Please note that all values here are machine-learned estimates of the indicated method's results, not actual calculations or measurements. Some random noise has been added.

The complex binding energy (sum of the two neutral formation energies minus that of the neutral pair) for Ru at a site normally held by Ti in the first coordination shell of N substituting for O in anatase TiO2, according to ML-predicted HSE06, is 1.50 eV.
For a complex of the Ta_i defect and Re occupying one Sr site at nearest-neighbour separation in tetragonal SrTiO3, the ML-predicted HSE06 binding energy (neutral pair relative to its separate neutral parts, positive if bound) is 5.4 eV.
ML-predicted HSE06 binding energy (drop in energy from two distant neutral defects to one neutral pair) for F substituting for O and the Pd_Ce substitutional defect side by side in fluorite CeO2: 1.4 eV.
The value we adopt for the ML-predicted HSE06 defect-pair binding energy of the Ru interstitial directly beside Li on the Ti sublattice in tetragonal SrTiO3 (remark: all defects neutral) is 5.8 eV.
Evaluating the binding energy (separated minus paired, all defects neutral) for an extra Nb atom between lattice sites paired with P at a site normally held by Hf at nearest-neighbour distance in polar orthorhombic HfO2 with ML-predicted HSE06 gives 3.85 eV.
For the La-on-Cd substitution directly beside a vacancy left by a missing Te atom in CdTe (F-43m), the neutral binding energy (referenced to the two isolated neutral defects, positive if pairing is favoured) expected from ML-predicted HSE06 is 0.54 eV.
If you need the pair stabilization energy (energy saved by combining two neutral defects into a neutral complex) for the Cr-on-Si substitution with Pd substituting for Si as its nearest neighbour in Si3N4, ML-predicted HSE06 gives 2.06 eV.
Method: ML-predicted HSE06; property: pair binding energy; structure: an extra Nb atom between lattice sites with a single Fe interstitial as its nearest neighbour in rhombohedral LaAlO3 (remark: all defects neutral); value: 1.3 eV.
When a single Hf atom replacing B with an extra H atom between lattice sites as its nearest neighbour in bulk hexagonal BN is treated with ML-predicted HSE06, the neutral complex binding energy is 1.99 eV.
What does ML-predicted HSE06 give for the binding energy (drop in energy from two distant neutral defects to one neutral pair) of substitutional Hf on the Ti site and the Au-on-Sr substitution in adjacent positions in the tetragonal SrTiO3 lattice? about 0.6 eV.
Using ML-predicted HSE06, we find that the pair dissociation energy (energy needed to split the neutral pair into isolated neutral defects) for an interstitial Al atom and Re substituting for Hf side by side in HfO2 (Pca21) is 5.4 eV.
